- GaMoCoO6 (gallium molybdenum cobalt oxide) in P42nm, tetragonal: ML-r²SCAN and HSE06 double refraction 0.158
- CaZnSi3O8 in P-1, triclinic: ML-DFT-HSE06 double refraction 0.022
- CaSnO2 in P-421m: ML-HSE06, on the structure from r²SCAN, of the electrons alone, at long wavelengths double refraction 0.114
- VMoO5F in P21, monoclinic: ML-DFT-r2SCAN double refraction 0.381
- Sr2BiSbO6 in P21/c: ML-r²SCAN, of the electrons alone, at long wavelengths double refraction 0.034
- Ca3PbS4 (calcium lead sulfide) in Pmm2, orthorhombic: ML-DFT-HSE06 double refraction 0.169
- Ti2WO6 (titanium tungsten oxide) in Pbcn, orthorhombic: ML-DFT-HSE06 double refraction 0.196
- NiAl4O7 in Pmn21: ML-DFT-HSE06 double refraction 0.031
- Cs2NbAs2P3O16 in C2/m, monoclinic: ML-DFT-r2SCAN double refraction 0.074
- Na3SnF7 (sodium tin fluoride) in Cm, monoclinic: ML-DFT-r2SCAN double refraction 0.009
- Mg5Te3O14 in Cmce, orthorhombic: ML-DFT-HSE06 double refraction 0.039
- Sr2LiU3GaO12 in Pc: ML-r²SCAN+U and HSE06 double refraction 0.043